Estimated by a model fitted to DFT

{"compound": "4H-SiC", "space_group": "P63mc, hexagonal", "system": "nearest-neighbor Sb_Si–F_i pair", "method": "ML-predicted DFT-HSE06", "remark": "shallow levels aren't counted", "(2+/0) transition level above the valence band [eV]": 0.41}
{"compound": "monoclinic HfO2", "system": "nearest-neighbor Ba_Hf–Te_O pair", "method": "estimated DFT-HSE06", "remark": "shallow levels aren't counted", "(0/2−) transition level above the valence band [eV]": 2.73}
{"compound": "beta-Ga2O3", "space_group": "C2/m, monoclinic", "system": "nearest-neighbor Hf_Ga–Ni_Ga pair", "method": "surrogate DFT-HSE06", "remark": "shallow levels aren't counted", "(+/0) donor level above the valence band [eV]": 1.09}
{"compound": "wurtzite GaN", "space_group": "P63mc, hexagonal", "system": "complex of substitutional fluorine on the nitrogen site and interstitial vanadium", "method": "ML-predicted DFT-HSE06", "remark": "shallow levels aren't counted", "(+/0) donor level above the valence band [eV]": 2.9}